Machine-learning estimates.

a CoSi(100)/BaSe(100) stack was studied in ML-r2SCAN+rVV10 (remark: this method failed a lab check), where its separation work equals 1.0 J m⁻².
R-3 MnTiO3(10-14) on I4/mmm KAgO(110) was studied in ML-r2SCAN+rVV10 (remark: this method failed a lab check), where its separation work equals 0.8 J m⁻².
Within ML-r2SCAN+rVV10, a LiCl(100)/trigonal GeO₂(101̄1) stack (remark: this method failed a lab check) is found to have a separation work of 0.6 J m⁻².
Within ML-r2SCAN+rVV10, a NaF(100)/Ba₃TiS₅(001) stack (remark: this method failed a lab check) is found to have a separation work of 0.4 J m⁻².
a ZnSiAs₂(110)/Cu₂HgSiS₄(010) stack was studied in ML-r2SCAN+rVV10 (remark: this method failed a lab check), where its separation work equals 0.6 J m⁻².
a BaAu₂P₄(001)/CuGaS₂(110) stack was studied in ML-r2SCAN+rVV10 (remark: this method failed a lab check), where its separation work equals 0.8 J m⁻².
R-3m KYS2(10-14) on P-3m1 Mg3Sb2(0001) was studied in ML-r2SCAN+rVV10 (remark: this method failed a lab check), where its separation work equals 0.8 J m⁻².
Within ML-r2SCAN+rVV10, a GaGeTe(0001)/GaS(0001) stack (remark: this method failed a lab check) is found to have a separation work of 0.2 J m⁻².
Fm-3m LaSb(100) on Fm-3m MgS(100), fit 2 was studied in ML-r2SCAN+rVV10 (remark: this method failed a lab check), where its separation work equals 0.5 J m⁻².
a TiO₂(100) (P4₂/mnm)/NiAl(110) stack was studied in ML-r2SCAN+rVV10 (remark: this method failed a lab check), where its separation work equals 1.1 J m⁻².
Pm-3n Nb3Sn(111) on P42/mnm RuO2(100) was studied in ML-r2SCAN+rVV10 (remark: this method failed a lab check), where its separation work equals 5.2 J m⁻².
a HfTe₂(0001)/Sb₂Se₃(100) stack was studied in ML-r2SCAN+rVV10 (remark: this method failed a lab check), where its separation work equals 0.2 J m⁻².